Estimated by a model fitted to DFT

According to surrogate r2SCAN+rVV10, I4/mmm Mn2Au(103) on Pnma Ru4Si3(001) has an ideal work of separation of 3.45 J m-2.
At the surrogate r2SCAN+rVV10 level, rhombohedral In6WO12(0001) on orthorhombic SrCaGe(001) shows an ideal work of separation of 1.51 J m-2.
According to surrogate r2SCAN+rVV10, Fd-3m NdPt2(110) on Ibam Ti6Ge5(010) has an ideal work of separation of 3.53 J m-2.
According to surrogate r2SCAN+rVV10, orthorhombic Cu2SnTe3(010) on orthorhombic Pb3O4(100) (remark: this method failed a lab check: work of separation) has an ideal work of separation of 0.37 J m-2.
At the surrogate r2SCAN+rVV10 level, hexagonal PtSn(10-11) on tetragonal Nb3B2(100) shows an ideal work of separation of 3.86 J m-2.
At the surrogate r2SCAN+rVV10 level, P63/mmc Zr2InN(10-10) on R-3m KHoS2(10-14) (remark: this method failed a lab check: work of separation) shows an ideal work of separation of 0.72 J m-2.
According to surrogate r2SCAN+rVV10, fluorite-type HgF2(110) on orthorhombic ScAlN2(010) [wurtzite (10-10)] has an ideal work of separation of 2.87 J m-2.
At the surrogate r2SCAN+rVV10 level, β-W(111) on cubic AcH2(111) shows an ideal work of separation of 3.03 J m-2.
At the surrogate r2SCAN+rVV10 level, P63/mmc Pt2B(0001) on P63/mmc Na3P(10-10) (remark: this method failed a lab check: work of separation) shows an ideal work of separation of 1.11 J m-2.
At the surrogate r2SCAN+rVV10 level, hexagonal ZrB2(10-11) on hexagonal MoS2(0001) (remark: this method failed a lab check: work of separation) shows an ideal work of separation of 0.81 J m-2.
At the surrogate r2SCAN+rVV10 level, cubic AuZn(110) on L12 HfIr3(100) shows an ideal work of separation of 3.86 J m-2.
At the surrogate r2SCAN+rVV10 level, the Pt(001)–V-ended V2AlC(0001) interface (remark: this method has passed no lab check, and failed one on pairs that react) shows an ideal work of separation of 6.11 J m-2.